Estimated by a model fitted to DFT

{"formula": "film of samarium (0001) [P6_3/mmc] on LaCd (111) [Pm-3m]", "xc": "ML-predicted r2SCAN+rVV10", "work of separation (WoS) [J/m2]": 1.82}
{"formula": "film of holmium arsenide (100) [Fm-3m] on HoRh (111) [Pm-3m]", "xc": "ML-predicted r2SCAN+rVV10", "work of separation (WoS) [J/m2]": 2.08}
{"formula": "Fd-3m LaNi2(111) on R-3m Bi(0001)", "xc": "ML-predicted r2SCAN+rVV10", "work of separation (WoS) [J/m2]": 1.49}
{"formula": "film of LaAsTe (001) [Pnma] on RbPrSe2 (0001) [R-3m]", "xc": "ML-predicted r2SCAN+rVV10", "work of separation (WoS) [J/m2]": 0.63}
{"formula": "film of lutetium (0001) [P6_3/mmc] on copper(I) iodide (110) [F-43m]", "xc": "ML-predicted r2SCAN+rVV10", "remark": "this method failed a lab check: work of separation", "work of separation (WoS) [J/m2]": 1.81}
{"formula": "I4/mmm Ba2ZrO4(001) on Fm-3m K2Te(111)", "xc": "ML-predicted r2SCAN+rVV10", "work of separation (WoS) [J/m2]": 0.31}
{"formula": "Pm-3n Nb3Au(100) on Fm-3m CaO(100)", "xc": "ML-predicted r2SCAN+rVV10", "remark": "this method failed a lab check: work of separation", "work of separation (WoS) [J/m2]": 1.46}
{"formula": "film of carbon (0001) [P6_3/mmc] on V8N (100) [P4_2/mnm]", "xc": "ML-predicted r2SCAN+rVV10", "work of separation (WoS) [J/m2]": 1.8}
{"formula": "film of sodium hydride (100) [Fm-3m] on aluminum fluoride (01-12) [R-3c]", "xc": "ML-predicted r2SCAN+rVV10", "work of separation (WoS) [J/m2]": 0.29}
{"formula": "film of MgSe2 (100) [Pa-3] on lithium hydride (100) [Fm-3m]", "xc": "ML-predicted r2SCAN+rVV10", "work of separation (WoS) [J/m2]": 0.38}
{"formula": "P63/mmc C(0001) on Fm-3m Ag(100)", "xc": "ML-predicted r2SCAN+rVV10", "work of separation (WoS) [J/m2]": 0.45}
{"formula": "film of titanium trialuminide (001) [I4/mmm] on AlInP2 (100) [P-4m2] [zincblende (110)]", "xc": "ML-predicted r2SCAN+rVV10", "remark": "this method failed a lab check: work of separation", "work of separation (WoS) [J/m2]": 2.11}
{"formula": "film of tantalum nitride (10-10) [P-6m2] on lead selenide (100) [Fm-3m]", "xc": "ML-predicted r2SCAN+rVV10", "remark": "this method failed a lab check: work of separation", "work of separation (WoS) [J/m2]": 0.58}
{"formula": "zinc gallate (001)–lead (001) interface", "xc": "ML-predicted r2SCAN+rVV10", "remark": "this method failed a lab check: a work of adhesion's change between two substrates", "interfacial cleavage energy [J/m2]": 0.73}
{"formula": "P63/mmc NbSe2(0001) on Cmce Ga(111)", "xc": "ML-predicted r2SCAN+rVV10", "work of separation (WoS) [J/m2]": 1.06}
{"formula": "calcium tungstate (112)–iridium (111) interface", "xc": "ML-predicted r2SCAN+rVV10", "remark": "this method failed a lab check: a work of adhesion's change between two substrates", "interfacial cleavage energy [J/m2]": 0.81}